| formula | functional | remark | work of interfacial separation [J/m2] |
|---|---|---|---|
| tetragonal Nb4O5(101) on monoclinic zirconium molybdate (001) | ML-r²SCAN+rVV10 | this method failed a lab check | 2.3 |
| Fd-3m C(110) on Fd-3m LiZn(110) | ML-r²SCAN+rVV10 | this method failed a lab check | 3.3 |
| cubic zinc selenide (111)A on orthorhombic palladium disulfide (001) | ML-r²SCAN+rVV10 | this method failed a lab check | 0.5 |
| cubic vanadium nitride (100) on monoclinic InGa3N4(010) [wurtzite (11-20)] | ML-r²SCAN+rVV10 | this method failed a lab check | 1.7 |
| rhombohedral alumina(0001) on cubic NdMg2(100) | ML-r²SCAN+rVV10 | this method failed a lab check | 2.1 |
| P21/m In6S7(100) on Pnma YAlO3(001), fit 3 | ML-r²SCAN+rVV10 | this method failed a lab check | 1.0 |
| rhombohedral calcium hexafluoroplatinate (01-12) on trigonal tellurium(10-10) | ML-r²SCAN+rVV10 | this method failed a lab check | 0.2 |
| hexagonal tungsten disulfide (0001) on tetragonal Ba2HfS4(001) | ML-r²SCAN+rVV10 | this method failed a lab check | 0.3 |
| P63/mmc AuSn(10-11) on I-42d CuGaS2(101) | ML-r²SCAN+rVV10 | this method failed a lab check | 0.9 |
| cubic sodium(100) on tetragonal molybdenum disilicide (001) | ML-r²SCAN+rVV10 | this method failed a lab check | 1.3 |
| hexagonal Ta5N6(0001) on cubic niobium-tin(110) | ML-r²SCAN+rVV10 | this method failed a lab check | 4.2 |
| cubic holmium arsenide (100) on tetragonal pentamolybdenum trisilicide (100) | ML-r²SCAN+rVV10 | this method failed a lab check | 2.1 |
| orthorhombic Cu2SnTe3(010) on Nb2S5(100) [C2/c] | ML-r²SCAN+rVV10 | this method failed a lab check | 0.3 |
| cubic K2Pt(111) on triclinic HZO(001) [baddeleyite (001)] | ML-r²SCAN+rVV10 | this method failed a lab check | 0.7 |
| cubic palladium diarsenide (110) on orthorhombic As2SO6(001) | ML-r²SCAN+rVV10 | this method failed a lab check | 0.2 |
| cubic sodium bromide (100) on cubic Mg3NF3(100), fit 2 | ML-r²SCAN+rVV10 | this method failed a lab check | 0.4 |
| hexagonal magnesium(10-11) on cubic calcium sulfide (100), fit 2 | ML-r²SCAN+rVV10 | this method failed a lab check | 0.5 |
| tetragonal zirconium dihydride (112) on hexagonal gallium nitride (11-20) | ML-r²SCAN+rVV10 | this method failed a lab check | 2.1 |
| R-3c Al2O3(0001) on Fd-3m Si(110) | ML-r²SCAN+rVV10 | this method failed a lab check | 1.1 |
| tetragonal niobium phosphide (001) on cubic zinc sulfide (110) | ML-r²SCAN+rVV10 | this method failed a lab check | 2.3 |
| orthorhombic titanium digermanide (010) on hexagonal molybdenum diselenide (0001) | ML-r²SCAN+rVV10 | this method failed a lab check | 0.4 |
| Pm-3m LaSn3(110) on I-42d CuBSe2(101) | ML-r²SCAN+rVV10 | this method failed a lab check | 1.2 |
| Fd-3m PrMg2(110) on R-3c Ga2O3(01-12) | ML-r²SCAN+rVV10 | this method failed a lab check | 2.5 |
| tetragonal SrZnF4(001) on orthorhombic Mg2PN3(100) | ML-r²SCAN+rVV10 | this method failed a lab check | 1.7 |